Surrogate-model predictions for possibly hypothetical materials (not first-principles results)

formula & symmetry & functional & hole effective mass [m₀] \\
\hline
C3H16F7N & P21/c & ML-r2SCAN & 20 \\
CsNH$_{2}$SO$_{3}$ & P2$_{1}$/c & ML-r2SCAN & 22 \\